Approximate values: calculated results with some random noise added.

Method: approximate r2SCAN; property: ΔE$_{seg}$ (Si$_{0.75}$Ge$_{0.25}$ bulk → interface); structure: a substitutional Sb impurity (Ge or Si site) at the Si$_{0.75}$Ge$_{0.25}$-on-Si(001) interface (0.84 x 10^14 cm^-2) (remark: the alloy is an ordered stand-in); value: about 0.02 eV.
In the case of GaSb/In0.25Al0.375Ga0.375Sb on GaSb(001), the CBO (In$_{0.25}$Al$_{0.375}$Ga$_{0.375}$Sb relative to GaSb) from approximate HSE06+SOC is about 0.29 eV.
Note on the strontium–aluminum complex (SrHf–AlHf) in HfO$_4$Zr (Pc, No. 7, compositionally ordered alloy) (remark: the host may rearrange around Al_Hf–Sr_Hf(0)): binding energy of the complex (positive = bound) for neutral defects with approximate HSE06 is 0.44 eV.
[approximate r2SCAN+rVV10] The work of separation without relaxation for the RhTe$_2$/WSe$_2$ monolayer junction is about 0.15 J/m².
